{"compound": "Li2BaRuSi(102) slab", "space_group": "#129", "method": "ML-DFT (r2SCAN)", "hydrogen adsorption energy calculated with the r²SCAN functional [eV]": -0.81}
{"compound": "Pm-3m PdCu3(100) on R-3c LaAlO3(10-14)", "method": "ML-r2SCAN+rVV10 with HSE06 band edges", "remark": "this method failed a lab check", "barrier height ΦBn [eV]": 1.68}
{"compound": "Zr5GeSb2", "space_group": "#140", "method": "ML-DFT (r2SCAN)", "compression modulus [GPa]": 124}
{"compound": "film of KCl(100) on NbFeSb(100)", "method": "ML-r2SCAN+rVV10 with HSE06 band edges", "valence band step from the substrate to the film [eV]": -4.64}
{"compound": "V2AlC(0001)/FeP2(101) stack", "method": "ML-r2SCAN+rVV10 with HSE06 band edges", "remark": "this method failed a lab check", "barrier height ΦBn [eV]": 0.69}
{"compound": "Ga0.5In0.5Sb/CdSe0.4375S0.5625 heterojunction (substrate: In0.125Al0.875Sb(001))", "method": "ML-HSE06 + SOC", "remark": "this method failed a lab check", "valence band step from the second layer to the first layer [eV]": 1.56}
{"compound": "Cmcm HfSi2(010) on Pbcn MgTe2O5(110)", "method": "ML-r2SCAN+rVV10 with HSE06 band edges", "remark": "this method failed a lab check", "barrier height ΦBn [eV]": 1.62}
{"compound": "WCu14Co", "space_group": "P4/mmm", "method": "ML-DFT (r2SCAN)", "formation energy per atom [eV/atom]": 0.13}